To the reader: each result here is what a machine-learned model estimates the named functional would give, not a calculation or measurement. Some random noise has been added.

This section concerns the bromine-sodium pair (Br_S–Naᵢ) in 2H-tungsten disulfide (P6₃/mmc, No. 194), whose binding energy E_b for neutral defects (energy released on pairing) in ML-estimated HSE06 hybrid DFT is 0.2 eV.
Note on Fe(110)/Co-terminated CoSi(111) with 3.0e14 atoms/cm² of P between film and substrate (remark: not checked against measurements): work of separation with ML-estimated r2SCAN meta-GGA is 3.6 J/m².
Estimated relaxed film-substrate work of separation for an overlayer of Ru(0001) on Zr-terminated CaZrO$_{3}$(010) with 4.2 atoms/nm² of Al at the buried interface (remark: not checked against measurements) (ML-estimated r2SCAN meta-GGA): 1.99 J/m².
The segregation energy (final minus initial energy as the dopant leaves the semiconductor interior for the best interface site) obtained with ML-estimated r2SCAN meta-GGA for an extra Li atom between lattice sites at the buried interface of HfSi$_{2}$-covered SiGe(100) (remark: an idealized interface) is -0.9 eV.
ML-estimated HSE06 hybrid DFT predicts the complex binding energy (positive = bound) for neutral defects for As on O's site next to N on O's site in β-Ga2O3 (C2/m) to be about 0.19 eV.
For the Bi(0001)/GaN(10-10) boundary decorated with H at a coverage of 1.43 ML (remark: not checked against measurements), ML-estimated r2SCAN meta-GGA gives the relaxed film-substrate work of separation as about 0.27 J/m².
As for a defect pair of Cu incorporated on the Zn sublattice and Bi incorporated on the Zn sublattice in ZnTe, the binding energy for neutral pair from neutral constituents (positive means attraction) with ML-estimated HSE06 hybrid DFT comes out at 1.9 eV.
